Estimates, from a fitted model

Columns: ML-estimated electrical resistivity [μΩ·cm]; ML-estimated volume per atom [Å^3]
AgFe5Sn3: 106 15.9
Fe2GdCO2: 235 11.9
Hf2.3Ta0.7Ge: 84 19.2
AlRh2Li: 6.3 12.8
Mo2AlO: 66 12.9
W24V4Gd3: 33.8 16.7
Mn2.13In1.87: 65 17.9
InHf2N [P63/mmc]: 40.4 16.5
Ga2Cr2C: 82 12.5
SmAl2Ge2: 29.5 21
Al9Zn2Ba: 24.9 19.5
Ni2LiSe2: 122 16.5
Os2CuS3 [P21/c]: 256 16.4
Sn0.99Sb0.01 [Fm-3m]: 15.9 28
LuRu2Ge2: 52 17.0
Rh3Tl2: 78 17.4